* HfPt3/ZnS(001) interface: ML-r²SCAN interface energy 1.4 J/m²
* tetragonal magnesium manganese vanadium oxide (Mg30MnVO32) [P4/mmm]: ML-HSE06 electronic permittivity 3.1
* CsCrF3 [I4/mcm]: ML-r2SCAN+U and HSE06 static permittivity 7
* tetragonal Li7SbSe2 [P41212], (101) face: ML-r2SCAN+rVV10 ionization potential 3.6 eV
* CaIr5Al4 [P4/mmm]: ML-r²SCAN plasma frequency 4.9 eV
* Hf2Ta3Ir [P63/mmc], neutral Ir vacancy, Ir-rich: ML-r²SCAN defect formation energy 4.9 eV
* monoclinic potassium iron selenide (KFeSe2) [C2/c]: ML-r2SCAN+rVV10 (remark: without LO-TO splitting) top optical phonon 305 cm⁻¹
* tetragonal Bi2O11Si4 [P42/m]: ML-r²SCAN shear modulus 24 GPa
* trigonal CrLaO6Se [P-31c], (10-11) face, from the bulk band edges: ML-r2SCAN+U ionization potential 6.1 eV
* trigonal BC2Rh3Si4Tc4Y4 [P3m1], (10-10) face: ML-r2SCAN+rVV10 surface energy 2.2 J/m²
* ZnCdSe (31.25% Zn)/In0.375Al0.625As0.6875P0.3125 heterojunction grown on InP(001): ML-HSE06 + SOC (remark: this method failed a lab check) electron barrier from the first layer into the second 0.8 eV
* Mn2Al2CoNi [Pmmn]: ML-r²SCAN predicted band gap 0.0 eV
* trigonal cadmium zirconium oxide (CdZr2O2) [P-3m1], (01-11) face: ML-PBEsol work function 3.5 eV
* a-SiO2/a-HfO2 (Rb oxide layer, 10.9×10¹⁴ cations cm⁻²): ML-r²SCAN (remark: a learned potential made the glass; this method failed a lab check; the HfO2 is largely crystalline) threshold shift -2.19 V
* Hf18.2Si7Al5.2La4.5O65 glass: ML-r2SCAN+rVV10 (remark: a learned potential made the glass) density 6.8 g/cm³
* trigonal bismuth iodide (BiI3) [P-31m]: ML-r2SCAN and r2SCAN+rVV10 electronic permittivity 6.0
* tetragonal ZrVAl intermetallic [P4/nmm], (001) face: ML-RPBE adsorption energy of N by RPBE -2.0 eV
* monoclinic yttrium bismuth sulfide (YBiS3) [P21/m], S(Bi) center, in the growth that favours it most: ML-r2SCAN+rVV10 with HSE06 band edges (remark: further charges may be stable) formation energy with Fermi level in mid gap 1.3 eV
* Ca2Ga4AgPSe7 [P-1], (100) surface, from the bulk band edges: ML-r2SCAN+rVV10 ionization potential 5.2 eV
* Ba3MgN [Cmmm]: ML-r2SCAN+rVV10 plasma frequency 1.9 eV
* amorphous Sn53Pb47 oxide: ML-r2SCAN+rVV10 (remark: a learned potential made the glass) formation energy -1.6 eV/atom
* C18H32CdN6O8 [C2]: ML-r2SCAN+rVV10 predicted band gap 5.0 eV
* triclinic barium magnesium iron fluoride (BaMgFe2F8) [P1]: ML-r2SCAN+U and HSE06 electronic permittivity 2.2
* monoclinic calcium copper germanide (CaCu2Ge) [P21/c]: ML-r2SCAN, quasi-harmonic to first order mean linear thermal expansion at 300 K by r2SCAN 17 10⁻⁶/K